crystal & symmetry & case & method & remark & result \\
\hline
BiScAl$_{2}$S$_{6}$ & P2$_{1}$2$_{1}$2$_{1}$, no. 19 & - & ML-r²SCAN+rVV10 & - & effective mass of electrons 2.1 m₀ \\
Y$_{3}$NS$_{3}$ & C2/m, no. 12 & - & ML-r²SCAN+rVV10 & - & predicted electronic band gap 2.0 eV \\
BeRh$_{2}$O$_{4}$ & Pnma, no. 62 & - & ML-r²SCAN+U & - & predicted electronic band gap 1.6 eV \\
P2$_{1}$/m TaS$_{3}$(10$\bar{2}$)/Pm$\bar{3}$m MgPd(100) interface & - & - & ML-r²SCAN+rVV10 & this method failed a lab check & work of separation per unit area 1.5 J/m2 \\
Ca$_{4}$Mg$_{9}$Cd$_{3}$Pt$_{4}$ (001) & P2$_{1}$/m, no. 11 & - & ML-r²SCAN & - & surface energy per unit area 0.8 J/m2 \\
KSrY$_{2}$Tl$_{3}$Cl$_{12}$ & P2$_{1}$/c, no. 14 & - & ML-r²SCAN+rVV10 & - & modulus of rigidity (G) 8 GPa \\
Sr2V2O7(O2) & C2/c & (110) surface, from the bulk band edges & ML-r²SCAN & - & ionization energy 6.5 eV \\
SrTl$_{2}$O$_{4}$ & P2$_{1}$/c, no. 14 & - & ML-HSE & - & optical dielectric constant 5.1 \\
C13H16N4O4S & P1 & - & ML-r²SCAN+rVV10 & - & effective mass of electrons 8 m₀ \\
BiCuIn$_{2}$Ir$_{4}$O$_{16}$ & P2/c, no. 13 & - & ML-HSE & - & predicted electronic band gap 0.1 eV \\
Cs$_{3}$Ag$_{3}$SeS$_{2}$ & P4/nmm, no. 129 & - & ML-r²SCAN & - & modulus of rigidity (G) 10 GPa \\
P3$_{1}$21 GeO$_{2}$(10$\bar{1}$1)/Cmcm ScGe$_{2}$(010) interface & - & - & ML-r²SCAN+rVV10 & this method failed a lab check & work of separation per unit area 2.6 J/m2 \\